Ba2TeS5 (Cm) by ML-r2SCAN+rVV10 and r2SCAN => max. e31,f (clamped film) 0.190 C/m²
CrCeFeO6 (#102) by ML-PBEsol+U => max. e31,f (clamped film) 1.01 C/m²
ZnCrP2S6 (#4) by ML-r2SCAN+rVV10 and r2SCAN => max. e31,f (clamped film) 0.179 C/m²
Ba2MgSbAs (#36) by ML-r2SCAN+rVV10 and r2SCAN => max. e31,f (clamped film) 0.58 C/m²
PtAs2S6 (#5) by ML-r2SCAN+rVV10 and r2SCAN => max. e31,f (clamped film) 0.229 C/m²
SrAu2SiS4 (I222) by ML-r2SCAN+rVV10 and r2SCAN => max. e31,f (clamped film) 0.77 C/m²
Al2SbP (P-4m2) by ML-r2SCAN meta-GGA => max. e31,f (clamped film) 0.068 C/m²
TiRhSb (#216) by ML-r2SCAN meta-GGA => max. e31,f (clamped film) 1.11 C/m²
Zn3Al14O24 (#8) by ML-r2SCAN meta-GGA => max. e31,f (clamped film) 0.110 C/m²
Bi4Te5Se (Cm) by ML-r2SCAN+rVV10 and r2SCAN => max. e31,f (clamped film) 0.336 C/m²
CsLa(CO3)2 (#26) by ML-r2SCAN meta-GGA => max. e31,f (clamped film) 0.072 C/m²
K2Mg2(CO3)3 (#38) by ML-r2SCAN meta-GGA => max. e31,f (clamped film) 0.304 C/m²
Sr2Lu2O5 (#46) by ML-r2SCAN meta-GGA => max. e31,f (clamped film) 0.71 C/m²
SrCaZnP2 (#36) by ML-r2SCAN meta-GGA => max. e31,f (clamped film) 1.35 C/m²
ZnB2Te3Se (#1) by ML-r2SCAN+rVV10 and r2SCAN => max. e31,f (clamped film) 0.190 C/m²
SrTb2Sb2O7 (#155) by ML-r2SCAN meta-GGA => max. e31,f (clamped film) 0.270 C/m²